Formula, Space group, Theory, Unscreened plasma energy (minimum over polarisation directions) [eV]
AgB₂Pt₂, I4/mmm, ML-r²SCAN, 3.22
Mg₄PdSn, C2/c, ML-r²SCAN, 3.53
CaCu₆Ru₄, I4̄2m, ML-r²SCAN, 2.02
IrNi₄Sc₅, P4/mmm, ML-r²SCAN, 5.09